# Values estimated by a neural network (not first-principles results)

[ML-r2SCAN meta-GGA] Sn₂Mg₂AsP₃ [C2], T = 300 K: median MFP of heat-carrying phonons = 246 nm
[ML-r2SCAN+rVV10] Sn6O4(BO3)(BrO3) [Pmmn], (001) surface: direction-averaged surface stress (tensile positive) = 0.06 N/m
[ML-r2SCAN with HSE06 band edges] TaRuSb [F-43m], Al on Sb's site (remark: further charges may be stable): trap depth Ec − Et (-1/0) = 1.11 eV
[ML-r2SCAN+rVV10 with HSE06 band edges] Cd4BeSe5 [I-4], Br on Se's site, in the growth that favours it most (remark: further charges may be stable): E_f(q = +1, EF = E_VBM) = -1.07 eV
[ML-HSE06 hybrid DFT] Lu₃Tm₅O₁₂ [R-3]: reflectance in the transparent region below the gap = 0.094
[ML-r2SCAN meta-GGA] Ti₃ScSe₆ [P-1]: incompressibility K = 59 GPa
[ML-r2SCAN meta-GGA] Ti₃ScMnNiO₈ [R3m]: ρ = 4.54 g cm⁻³
[ML-r2SCAN+U shifted to the HSE06 gap] InKHP₃O₁₀ [C2]: n at 589 nm = 1.57
[ML-r2SCAN meta-GGA] FrMg(HSO3)2Cl [P2/c], at 300 K: constant-volume heat capacity = 1.67 MJ/(m³ K)
[ML-r2SCAN meta-GGA] Bi₂Cu₂Al₆La [P4/mnc]: DOS at the Fermi level (SOC included) = 0.317 per eV per atom
[ML-r2SCAN meta-GGA] Sn₂Sc₇B₈N₂ [P-6m2]: ρ = 4.71 g cm⁻³
[ML-r2SCAN meta-GGA] AuPd₆Zr [P4/mmm]: spectral extent of optical hyperbolicity = 0.000 eV
[ML-r2SCAN meta-GGA] In₄ZnPd₃Cu₂ [C2/m]: ε2^inter(0.75 eV) = 45.7
[ML-r2SCAN+rVV10 with HSE06 band edges] Pt(111)/Y₂Si₂O₇(010) Schottky contact (remark: this method failed a lab check): p-type SBH = 2.64 eV
[ML-r2SCAN+rVV10] C₇H₆AuCl₃N₂ [Cc]: estimated direct band gap with SOC = 2.02 eV
[ML-r2SCAN with spin–orbit coupling] C₁₃H₁₂N₂O₃ [P-1]: VB spin-splitting coefficient α = 0.0000 eV Å